Machine-learning estimates, not calculations

When the O$_{\mathrm{i}}$–C$_{\mathrm{O}}$ complex in alpha-Al$_2$O$_3$ (space group #167) is calculated with ML-HSE06 (remark: shallow levels aren't counted), the (3+/2+) triple donor level above the valence band is 2 eV.

We ran ML-HSE06 on the Be$_{\mathrm{Si}}$–Al$_{\mathrm{Si}}$ complex in α-quartz SiO$_2$ (space group #154) (remark: shallow levels aren't counted) and found that its (0/-) acceptor level above the valence band is 1.9 eV.

When migration of the Te$_{\mathrm{O}}$–V$_{\mathrm{O}}$ pair in bixbyite Y$_2$O$_3$ (space group #206) (doubly negative) is calculated with ML-estimated r2SCAN, the migration barrier is 3.36 eV.

We ran surrogate HSE06 on the Be$_{\mathrm{i}}$–S$_{\mathrm{Si}}$ complex in diamond cubic Si (space group #227) and found that its pair binding energy (neutral defects, isolated defects minus complex) is 1.2 eV.

We ran ML-predicted HSE06 on Mo on Ga's site next to interstitial Ga in β-Ga2O3 (space group C2/m) and found that its pair binding energy (Mo$_{\mathrm{Ga}}$[0] + Ga$_{\mathrm{i}}$[+] + 2 e⁻ ⇌ (Mo$_{\mathrm{Ga}}$–Ga$_{\mathrm{i}}$)[-], isolated defects minus complex) is 0.8 eV.

When the P$_{\mathrm{In}}$–As$_{\mathrm{In}}$ complex in cubic InP (space group #216) is calculated with estimated HSE06 (remark: shallow levels aren't counted), the (+/0) donor level above the valence band is 1.1 eV.

When the Sc$_{\mathrm{Ce}}$–Hf$_{\mathrm{Ce}}$ complex in ceria (CeO$_2$) is calculated with surrogate HSE06 (remark: shallow levels aren't counted), the (+/0) donor level above the valence band is 0.9 eV.

When migration of the La$_{\mathrm{Al}}$–V$_{\mathrm{Al}}$ pair in zinc-blende AlAs (space group #216) (triply negative) is calculated with estimated HSE06, the migration barrier is 2.42 eV.

When migration of the S$_{\mathrm{Te}}$–V$_{\mathrm{Te}}$ pair in zinc-blende CdTe (space group #216) (doubly positive) is calculated with surrogate r2SCAN, the migration barrier is 1.15 eV.

When the Nb$_{\mathrm{Zn}}$–Ca$_{\mathrm{Zn}}$ complex in wurtzite ZnO is calculated with ML-estimated HSE06, the pair binding energy (Ca$_{\mathrm{Zn}}$[0] + Nb$_{\mathrm{Zn}}$[3+] ⇌ (Ca$_{\mathrm{Zn}}$–Nb$_{\mathrm{Zn}}$)[3+], isolated defects minus complex) is 0.14 eV.

We ran ML-estimated HSE06 on the Be$_{\mathrm{i}}$–N$_{\mathrm{P}}$ complex in 3C-GaP (remark: shallow levels aren't counted) and found that its (2+/0) transition level above the valence band is 1.05 eV.

When Re migration by the vacancy mechanism in Ge (space group Fd-3m) (diamond-cubic, on Ge's site, paired with a vacancy of Ge, charge -2) is calculated with ML-predicted HSE06, the migration barrier is 1.46 eV.